To the reader: each result here is what a machine-learned model estimates the named functional would give, not a calculation or measurement. Some random noise has been added.

Note on a dopant-vacancy complex of composition Te3V in germanium with an interstitial Mo atom attached: trapping energy (energy released when the neutral cluster binds one more neutral interstitial) with ML-estimated HSE06 is 1.2 eV.
For an extra Au atom between lattice sites bound to a vacancy whose nearest neighbours include four Al in germanium, we find the ML-estimated HSE06 interstitial trapping energy (energy before capture minus energy after, neutral charge states throughout) to be 4.8 eV.
If you need the relaxed work of adhesion for a film of Ni(001) on zinc blende-type SiC(110) with B at 1/4 monolayer coverage at the interface (remark: this method failed its lab check), ML-estimated r2SCAN+rVV10 gives about 3.6 J/m².
For a system consisting of the complex formed when an extra Al atom between lattice sites joins the MgV cluster in Ge (remark: all defects neutral), the ML-estimated HSE06 interstitial trapping energy is 3.1 eV.
Within ML-estimated r2SCAN, the bulk-to-interface transfer energy (dopant energy at the best interface site minus that in the semiconductor) for an interface between LaZn4 and Si(001) containing a single Mo interstitial (remark: an idealized interface) comes to -2.4 eV.
The table lists the ML-estimated HSE06 complex binding energy (sum of the two neutral formation energies minus that of the neutral pair) for a single Zr adatom in the first coordination shell of P at a site normally held by Te in monolayer MoTe2 as about 1.3 eV.
